cubic Ti6V7Al16 intermetallic in No. 225, (100) surface / ML-DFT-r2SCAN / work function: 4.26 eV
monoclinic Ca7Ge3Ir3Au5 in No. 6, (10-1) surface / ML-DFT-r2SCAN / work function: 3.00 eV